Approximate values from a learned model for real and hypothetical materials (not simulated directly).

## thallium monosulfide (I4/mcm, tetragonal), (101)-oriented surface, from the bulk band edges
ML-HSE results
ionization potential: 4.82 eV

## GaTaO4 (C2/m), (100) surface, from the bulk band edges
ML-r²SCAN results
ionization potential: 8.42 eV

## YSbO4 (I41/a, tetragonal), (110)-oriented surface, from the bulk band edges
ML-r²SCAN results
ionization potential: 7.10 eV

## TlPa3O8 (P63/mmc, hexagonal), (11-20)-oriented surface, from the bulk band edges
ML-r²SCAN results
ionization potential: 5.46 eV

## Mg2SnSe4 (I-42m, tetragonal), (100)-oriented surface, from the bulk band edges
ML-r2SCAN+rVV10 results
ionization potential: 6.97 eV

## Sr6YGa(BO3)6 (P-1, triclinic), (3-10)-oriented surface, from the bulk band edges
ML-HSE results
ionization potential: 6.98 eV

## Ba3Sr3As2P4 (P-62m), (0001) surface, from the bulk band edges
ML-HSE results
ionization potential: 2.29 eV

## ordered Cd0.5Zn0.5Se (Pmn21, orthorhombic), (100)-oriented surface, from the bulk band edges
ML-HSE results
ionization potential: 6.15 eV

## Y2AlSiO5N (C2), (150) surface, from the bulk band edges
ML-HSE results
ionization potential: 6.68 eV

## aluminum arsenide (P63mc, hexagonal), (21-30)-oriented surface, from the bulk band edges
ML-r2SCAN+rVV10 results
ionization potential: 5.56 eV

## Sc2CrO6 (C2/c), (11-2) surface, from the bulk band edges
ML-r²SCAN results
ionization potential: 7.60 eV

## Al3In2Si8As5 (I-42m, tetragonal), (001)-oriented surface, from the bulk band edges
ML-HSE results
ionization potential: 4.89 eV